Estimates, from a fitted model

Columns: ML-estimated band gap energy [electronvolts]; ML-estimated enthalpy of formation from the elements [eV/atom]; ML-estimated bulk modulus [GPa]; ML-estimated Debye temperature [kelvin]
Nb₂PbS₆, 1.09, -0.88, 50, 234
BaFe₂As₁.₁P₀.₉, 0.35, -0.74, 75, 339
Sr₃BP₃Se₁₂, 2.40, -0.89, 28.5, 197
Be₀.₂₅Mn₀.₇₅GeP₂, 1.21, -0.27, 79, 415
CsZn₁.₆Be₀.₄P₂, 1.53, -0.52, 41.9, 293
As₀.₀₆P₀.₉₄, 0.47, -0.03, 25.1, 307
TbSnTlS₃, 1.65, -1.23, 39.5, 202
Zn₀.₀₁Mg₁.₉₉B₂O₅ [P1̄], 7.45, -2.95, 122, 716
K3Sm(PS4)2, 3.04, -1.26, 20.6, 217
MoS₁.₉₅Te₀.₀₅, 1.77, -0.96, 55, 308
ClErO₄P₂ [P4/mmm], 4.14, -2.39, 43.0, 329
AgIn₅S₇.₉₇Se₀.₀₃, 1.79, -0.68, 68, 238
Ce₃YSn₃S₁₂, 1.61, -1.55, 61, 282
Zn₂AlBrO₂, 4.03, -1.96, 49.5, 299
AgV₅Se₈, 0.44, -0.82, 73, 241
Br₀.₉₉F₀.₀₁Hg₂AsO₄, 2.82, -0.99, 58, 188
PrTm₂.₇Nd₀.₃S₆, 2.21, -2.34, 78, 277
Co₂Si₀.₉₇Ti₀.₀₃O₄, 3.60, -2.09, 150, 549
AlV₄Se₈, 0.18, -0.92, 86, 295
MgZrO0.35S2.65, 2.58, -1.94, 78, 366
Tl4V2S11, 1.52, -0.49, 23.9, 165
CsBiPdSe₃, 0.73, -0.65, 21.7, 140
SiSe2Cl12, 3.38, -0.73, 8.6, 153
CaEr2Se4, 2.36, -2.14, 59, 226